Crystal, Space group, Theory, Result
LaErSe3, P32, ML-DFT (r2SCAN), mh 0.73 m_0
Ca2HfTaO6, R3, ML-r2SCAN+U, mh 2.39 m_0
CoNi₂SbTe₂O₁₂, "Pna2₁, no. 33", ML-r2SCAN+U, mh 9.8 m_0
Sr₃La₂Ge₃H₄O₁₀, "Fdd2, no. 43", "ML-r2SCAN, averaged at 300 K, over all directions", average effective mass of holes 5.6 m_0
KNaThCl₆, "P6̄c2, no. 188", ML-r2SCAN+rVV10, mh 7.7 m_0
RbKSr₂Cl₆, "C2/c, no. 15", ML-r2SCAN+rVV10, mh 8.4 m_0
Ca₃Mn₉Pb₄Cl₃₂, "R3m, no. 160", ML-r2SCAN+rVV10, mh 11.2 m_0
Rb₂ZnSiSe₄, "I4̄2m, no. 121", ML-r2SCAN+rVV10, mh 1.36 m_0
Zn₂TeSe, "P4̄m2, no. 115", "ML-r2SCAN+rVV10, averaged at 300 K", average effective mass of holes 0.50 m_0
Al₆TeO₁₂, "R3̄, no. 148", ML-DFT (r2SCAN), mh 3.9 m_0
Ba₄Hf₄Al₇FeO₂₄, "C2/c, no. 15", ML-r2SCAN+U, mh 14.5 m_0
Na₂PdFeF₇, "Imma, no. 74", ML-r2SCAN+U, mh 2.05 m_0
SrCaBN₂H, "Pnma, no. 62", ML-DFT (r2SCAN), mh 1.42 m_0
LaAg4In3(SeO4)8, C2/m, ML-DFT (r2SCAN), mh 14.1 m_0
Li4ZrS4, C2/m, ML-DFT (r2SCAN), mh 0.80 m_0
LiBa₂GaS₄, "P2₁/m, no. 11", ML-r2SCAN+rVV10, mh 0.85 m_0
Rb₄K₂Be₂O₅, "C2/m, no. 12", ML-DFT (r2SCAN), mh 14.0 m_0
CsNi(CO)₂Br, "I4/mmm, no. 139", ML-DFT (r2SCAN), mh 1.62 m_0
Ag₂HgGeS₄, "I4̄2m, no. 121", ML-DFT (r2SCAN), mh 0.93 m_0
Li₅SbTe, "P4/mmm, no. 123", ML-r2SCAN+rVV10, mh 0.44 m_0
Cs₂Y₂Mg₂Te₃S₃, "P3̄1c, no. 163", ML-r2SCAN+rVV10, mh 0.77 m_0
BiSbSe₃, "Pnma, no. 62", ML-DFT (r2SCAN), mh 1.03 m_0
Zn₂PtF₈, "C2/m, no. 12", ML-r2SCAN+U, mh 4.9 m_0
HgBeSe₂, "P4̄m2, no. 115", ML-DFT (r2SCAN), mh 0.54 m_0